Formula & Symmetry & Case & Theory & Remark & Result \\
\hline
Co3BiAs & R-3 & (111) surface & ML-r²SCAN & - & ΔE_CO* (r2SCAN) -1.96 eV \\
crystalline Mo3ZrN4 on amorphous Al2O3 with 7 O/nm² between them & - & - & ML-r²SCAN & a learned potential made the glass; this method failed a lab check & WF_eff 5.38 eV \\
Mn$_{5}$Ni$_{9}$Sb$_{10}$Pt$_{6}$ & P2$_{1}$/c & (11$\bar{2}$) slab & ML-r²SCAN & - & surface energy γ 1.01 J m⁻² \\
Mg$_{2}$NiZn$_{2}$ & Ibam & - & ML-r²SCAN & - & incompressibility 72 GPa \\
Y$_{2}$Sc$_{2}$Tl$_{2}$O & I4/mmm & (110) slab & ML-r²SCAN & - & surface energy γ 1.26 J m⁻² \\
amorphous Ge43Sb21Te36 & - & - & ML-r²SCAN+rVV10 & a learned potential made the glass & E-modulus 33.6 GPa \\
Pt$_{3}$Sn (111) on top of calcite-type calcium carbonate (10$\bar{1}$4) & - & - & ML-r²SCAN+rVV10 with HSE06 band edges & - & Φ$_{Bn}$ 4.31 eV \\
ZrAsS & Immm & (010) slab & ML-r²SCAN & - & surface energy γ 0.70 J m⁻² \\
MnLaFeTiSnN3 & P4/nmm & - & ML-r²SCAN & - & incompressibility 120 GPa \\
Sr$_{2}$AgAuP$_{2}$ & Amm2 & - & ML-r²SCAN & - & predicted electronic band gap 0.00 eV \\
interface between a-Al$_{0.9}$Ti$_{0.1}$O$_{1.55}$ and gallium arsenide & - & - & ML-r²SCAN with hybrid band edges & a learned potential made the glass; this method failed a lab check & conduction band offset (Al$_{0.9}$Ti$_{0.1}$O$_{1.55}$ minus GaAs) 1.86 eV \\
CaZn2As2 & P-3m1 & Li on Zn's site & ML-r²SCAN with HSE06 band edges & further charges may be stable & (0/1-) level relative to the valence band maximum 0.01 eV \\
amorphous Zr38Si34Ta28 oxynitride with 41% N & - & - & ML-r²SCAN+rVV10 & a learned potential made the glass & ΔE$_{form}$ -2.41 eV/atom \\
H$_{14}$C$_{15}$S$_{2}$O$_{2}$ & F$\bar{4}$3m & (331) slab & ML-r²SCAN+rVV10 & - & surface energy γ 0.12 J m⁻² \\
double-layer MoCu$_{2}$S$_{4}$ & - & - & ML-r²SCAN+rVV10 & this method failed a lab check & ideal work of separation 0.282 J m⁻² \\
glassy Ti$_{0.69}$La$_{0.31}$O$_{1.845}$ & - & - & ML-r²SCAN+rVV10 & a learned potential made the glass & ΔE$_{form}$ -3.52 eV/atom \\